A fitted model's guesses for known or invented materials.

With an ML model of a learned potential, we obtain for amorphous Si0.67Al0.27Ti0.06Ox a mass density of 2.32 g/cc. With an ML model of a learned potential, we obtain for amorphous Ta42Si31Y15Ti12 oxynitride with 31% N a mass density of 5.61 g/cc. Calculations on amorphous Sn–Si–Sb (14 at.% Sn, 78 at.% Si and 8 at.% Sb) with an ML model of a learned potential yield a mass density of 4.24 g/cc. With an ML model of a learned potential, we obtain for amorphous Ta0.36La0.25Y0.22Al0.17Ox a mass density of 6.09 g/cc.